formula & theory & remark & Schottky barrier height for holes [eV] \\
\hline
YIn deposited on AlSb(001) & ML-r2SCAN with HSE06 band edges & this method failed a lab check & 0.92 \\
CuAl deposited on c-BN(001) & ML-r2SCAN with HSE06 band edges & this method failed a lab check & 2.88 \\
Ti5Sn3 on Si(111) & ML-r2SCAN with HSE06 band edges & this method failed a lab check & 0.78 \\
IrSn$_{2}$ deposited on InAs(001) & ML-r2SCAN with HSE06 band edges & this method failed a lab check & 0.58 \\